Surrogate-model predictions (not first-principles results):

Pd4Bi16Mg15O5 (Amm2, no. 38)
functional: ML-DFT (r2SCAN)
total DOS at the Fermi energy: 0.223 per eV per atom

Sn5In7Ba (Imm2, no. 44)
functional: ML-DFT (r2SCAN)
total DOS at the Fermi energy: 0.445 per eV per atom